Estimates, from a fitted model

Columns: ML-estimated temperature of fusion [K]; ML-estimated bulk modulus K [GPa]; ML-estimated Vickers hardness H_V [GPa]; ML-estimated highest phonon frequency [cm^-1]
Pnma K₂DyBr₅ 873 15 0.411 200
HgRb₄Cl₆ 734 15 0.422 230
Mg₂Eu₂LaH₁₁ 1037 45 4.24 1500
Mg₃CeP₃ 1667 61 4.38 360
In₃P₃N₈ 1602 160 11.1 1200
Cl₃PSe 316 9 0.65 570
I4/mcm Tl5Zr3 1395 90 2.32 180
ZnCa₂Cl₆ 831 23 0.87 310
InCoAs2 1104 90 4.57 270
Tl₄SiTe₃ 780 25 1.17 290
Mg₇Ce₂ 1026 39 1.42 270
K₂Te₀.₄Se₀.₆I₆ 706 14 0.63 190
Ga₃Ni₂Yb 1300 110 5.8 290
Cmcm KTaAgS3 1150 36 1.72 380
P6̄ O₂Cu₁₂P₇ 1156 110 3.50 520
YC₂I₅ 757 15 1.38 960
Cmcm Tl₅Yb₃ 1057 43 0.99 120
GeAu₄ 865 130 1.99 160
Ag5Te3 1059 55 0.449 160
Zn₁.₈₃Sn₀.₁₇N₂ 1456 150 7.6 730
AuV₈ 1756 180 6.2 320
InPdZr₂ 1642 120 4.80 210
Zr₄Dy₄As₂O₁₉ 2021 170 8.9 810
Y₃O₄ 2686 150 8.0 570
Fe₃Mn 1660 140 3.67 300
Ca₄Tb₁₀Rb₃Cl₂₁ 1146 31 2.01 300
Ni₄H₄Ir 1002 190 5.5 960
magnesium germanium arsenide (MgGeAs₂) 1056 63 5.5 310
P2₁/c PSe₃Ti 1051 30 2.27 500
Hg₂CsCl₅ 573 15 0.397 360
Bi2Rh3SeO 1213 110 3.37 410
CdCaS₂ 1615 65 1.86 280